Rough figures, taken from calculations and perturbed at random.

[approximate r²SCAN] The metastable transition level above valence band (+2/+1) for the nitrogen-hydrogen pair (N_{O}–H_{i}) in hafnon (hafnium orthosilicate) is -0.1 eV.
In the case of the beryllium-nitrogen pair (BeGa–NO) in β-gallium(III) oxide (C2/m) (remark: Be_Ga–N_O(+4) has rearranged away from the named sites; Be_Ga–N_O(+4) may not be converged; the host may rearrange around Be_Ga–N_O(+4)), the metastable transition level above valence band (+5/+4) from approximate r²SCAN is -0.92 eV.
The entry for the cadmium-oxygen pair (CdGa–OP) in GaP (gallium(III) phosphide) records the approximate HSE metastable transition level above valence band (0/-1) as 2.02 eV.
The approximate r²SCAN data give the metastable transition level above valence band (+1/0) for a vacancy of N next to interstitial H in h-BN (P63/mmc) as 0.76 eV.
The metastable transition level above valence band (+4/+3) for S on O's site next to Ti on Hf's site in monoclinic HfO2 (P21/c), according to approximate HSE, is 2.5 eV.
[approximate r²SCAN] The metastable transition level above valence band (0/-1) for Ga on Sn's site next to N on O's site in α-SnO (P4/nmm) is 0.76 eV.
The value we adopt for the approximate HSE metastable transition level above valence band (+3/+2) of C on O's site next to interstitial H in monoclinic HfO2 (P21/c) is about 2.74 eV.
Going by approximate r²SCAN, the metastable transition level above valence band (-2/-3) for Cu on Ga's site next to a vacancy of As in zinc-blende GaAs (F-43m) (remark: the host may rearrange around Cu_Ga–v_As(-3)) should be about 0.99 eV.
This section concerns the germanium-vacancy pair (GeLa–VO) in A-type lanthana, whose metastable transition level above valence band (0/-1) in approximate r²SCAN is 3.26 eV.
We consider the hafnium-vacancy pair (HfZr–VZr) in m-zirconium dioxide (remark: the host may rearrange around Hf_Zr–v_Zr(-1); Hf_Zr–v_Zr can rearrange into a lower defect), for which the approximate HSE metastable transition level above valence band (-1/-2) is about 2.19 eV.
